Surrogate-model predictions

crystal	space group	case	functional	remark	result
wurtzite AlN	P63mc	As on N's site next to Ga on N's site	estimated hybrid DFT (HSE06)	shallow levels aren't counted	transition level below conduction band (+3/+2) 4.65 eV
calcium difluoride (CaF₂)	Fm3̄m, cubic	Ge–Si defect pair (Ge_Ca–Si_F)	estimated hybrid DFT (HSE06)	shallow levels aren't counted	transition level below conduction band (+3/+1) 5.62 eV
cubic boron monoarsenide	F4̄3m, cubic	As–S defect pair (As_B–S_As)	ML-predicted hybrid DFT (HSE06)	shallow levels aren't counted	transition level below conduction band (+1/-1) 0.23 eV
quartz (silicon(IV) oxide)	P3₂21, trigonal	Se–vacancy defect pair (Se_O–V_Si)	ML-estimated hybrid DFT (HSE06)	shallow levels aren't counted	transition level below conduction band (0/-1) 2.63 eV
α-aluminum(III) oxide	R3̄c, rhombohedral	Ni–Zr defect pair (Ni_Al–Zr_Al)	ML-hybrid DFT (HSE06)	shallow levels aren't counted	transition level below conduction band (+2/+1) 7.47 eV
cubic Y2O3	Ia-3	Ca on Y's site next to interstitial Li	ML-estimated hybrid DFT (HSE06)	shallow levels aren't counted	transition level below conduction band (+1/0) 5.3 eV
wurtzite gallium mononitride	-	Hf–Mn defect pair (Hf_Ga–Mn_Ga)	ML-hybrid DFT (HSE06)	shallow levels aren't counted	transition level below conduction band (+1/0) 2 eV
baddeleyite-type hafnium(IV) oxide	-	C–H defect pair (Cᵢ–Hᵢ)	estimated hybrid DFT (HSE06)	shallow levels aren't counted	transition level below conduction band (+3/+1) 3.02 eV
hafnium zirconate (HfZrO₄)	Pc, monoclinic	Be–Be defect pair (Be_Hf–Beᵢ), an ordered alloy	surrogate hybrid DFT (HSE06)	shallow levels aren't counted	transition level below conduction band (0/-2) 0.57 eV
alpha-SnO	P4/nmm	Be on Sn's site next to Si on O's site	surrogate hybrid DFT (HSE06)	shallow levels aren't counted	transition level below conduction band (+4/+3) 0.35 eV
diamond-cubic germanium	-	Re–Sn defect pair (Re_Ge–Sn_Ge)	estimated hybrid DFT (HSE06)	shallow levels aren't counted	transition level below conduction band (+3/+2) 0.63 eV
rutile germanium(IV) oxide	P4₂/mnm, tetragonal	Al–W defect pair (Al_Ge–W_Ge)	ML-hybrid DFT (HSE06)	shallow levels aren't counted	transition level below conduction band (0/-1) 0.01 eV
rutile TiO2	P42/mnm	B on Ti's site next to interstitial H	surrogate hybrid DFT (HSE06)	shallow levels aren't counted	transition level below conduction band (+1/0) 2.93 eV
carbon (C)	Fd3̄m, cubic	As–Li defect pair (As_C–Liᵢ)	surrogate hybrid DFT (HSE06)	shallow levels aren't counted	transition level below conduction band (+2/+1) 2.74 eV
zinc-blende GaAs	F-43m	Cu on Ga's site next to Y on Ga's site	ML-estimated hybrid DFT (HSE06)	shallow levels aren't counted	transition level below conduction band (0/-1) 1.13 eV
4H-carborundum	-	As–S defect pair (As_Si–S_C)	ML-estimated hybrid DFT (HSE06)	shallow levels aren't counted	transition level below conduction band (+3/+2) 1.85 eV
monoclinic ZrO2	P21/c	Cu on Zr's site next to Sr on Zr's site	estimated hybrid DFT (HSE06)	shallow levels aren't counted	transition level below conduction band (-2/-3) 3.38 eV
C-type scandium sesquioxide	-	F–Cr defect pair (F_O–Crᵢ)	surrogate hybrid DFT (HSE06)	shallow levels aren't counted	transition level below conduction band (+4/+3) 4.12 eV
indium gallium zinc oxide (InGaZnO₄)	P2/m, monoclinic	Ti–Co defect pair (Ti_Zn–Coᵢ), an ordered alloy	estimated hybrid DFT (HSE06)	shallow levels aren't counted	transition level below conduction band (+4/+3) 1.7 eV
zircon (ZrSiO₄)	-	Ni–Sc defect pair (Ni_Zr–Sc_Zr)	ML-predicted hybrid DFT (HSE06)	shallow levels aren't counted	transition level below conduction band (0/-1) 5.56 eV
sinoite (disilicon dinitride oxide)	-	C–Li defect pair (C_O–Liᵢ)	ML-hybrid DFT (HSE06)	shallow levels aren't counted	transition level below conduction band (+1/0) 4.84 eV
β-gallium sesquioxide	C2/m, monoclinic	C–Fe defect pair (C_O–Fe_Ga)	ML-estimated hybrid DFT (HSE06)	shallow levels aren't counted	transition level below conduction band (-1/-2) 0.01 eV
3C-gallium monophosphide	-	S–Na defect pair (S_P–Naᵢ)	estimated hybrid DFT (HSE06)	shallow levels aren't counted	transition level below conduction band (+2/0) 0.21 eV
bixbyite diindium trioxide	Ia3̄, cubic	vacancy–Ni defect pair (V_In–Niᵢ)	ML-predicted hybrid DFT (HSE06)	shallow levels aren't counted	transition level below conduction band (+1/-1) 1.41 eV